Surrogate-model predictions

ML-predicted r²SCAN+rVV10 run on Pb(111)/V3Ge(111) junction finished: ideal work of separation = 2.4 J/m2
ML-predicted r²SCAN+rVV10 run on Si-terminated RuSi(111)/CuAu(101) interface (remark: this method has passed no lab check, and failed one on pairs that react) finished: ideal work of separation = 2.7 J/m2
ML-predicted r²SCAN+rVV10 run on Au(100)/HoTe(100) junction finished: ideal work of separation = 1.9 J/m2
ML-predicted r²SCAN+rVV10 run on AlF3(01−12)/Sb(0001) interface (remark: this method failed a lab check: a work of adhesion's change between two substrates) finished: ideal work of separation = 0.2 J/m2
ML-predicted r²SCAN+rVV10 run on Ir(111)/La10Si8O3(10-10) junction finished: ideal work of separation = 3.9 J/m2
ML-predicted r²SCAN+rVV10 run on PtO2(010)/Sr2PdO3(001) junction finished: ideal work of separation = 1.3 J/m2
ML-predicted r²SCAN+rVV10 run on tetragonal YSi2(001)/CuPN2(101) junction (remark: this method failed a lab check: work of separation) finished: ideal work of separation = 2.5 J/m2
ML-predicted r²SCAN+rVV10 run on PtSi(101)/Bi4Se3(0001) junction finished: ideal work of separation = 1.1 J/m2